Estimates, from a fitted model

For each compound: ML-estimated volume per atom [Å^3]; ML-estimated θ_D [K]
Cr3Ni, 11.7, 522
NaTa3Te4O16, 14.7, 294
Hf8S10Br3, 21, 244
K2ZnSn3Se8, 30, 163
Zn2MgAs2, 19.5, 298
TeHg6As4Cl6, 26, 149
Ba2In13Se4, 28, 165
Be2Ge2Sb3P, 23, 342
TlV2HO7, 13.3, 279
LaSi3, 19.6, 405
trigonal Mg0.3Zn0.7Se (P3221), 24, 262
Sr3PrMo2As3O18, 14.1, 361
MnClO2F6, 13.6, 216
NiYbS, 16.9, 296
Sn2WO6, 13.6, 345
AgSbS6Hg3, 24, 153
TaRuP, 14.0, 388
LiInP2O6, 13.0, 396
Ni7Ge2H6O14, 8.8, 543
NaCoSBrO4, 15.2, 314
TiVGe, 15.1, 454
Sr2BiSb2 (Immm), 33, 181
Na2Ca2C6S6N6O3, 20, 237
EuNi2Sb3, 22, 239
CeCu2SnSe5N6O6, 19.0, 216
Li6C2SeO2, 12.2, 450
Ca3Ga2Ge3S12, 23, 309
K2As4O11, 13.7, 408
ScH4C4O7, 10.9, 357
Na3GaN2, 14.4, 432
HoSi2BiP4, 21, 293
orthorhombic H5C6CsIF (Pbca), 15.1, 176